| formula | symmetry | method | result |
|---|---|---|---|
| LiCu3Ge2O6 | C2/m | ML-DFT-HSE06 | estimated band gap 2.51 eV |
| HfGeS2 | #10 | ML-DFT-r2SCAN | plasma frequency 3.00 eV |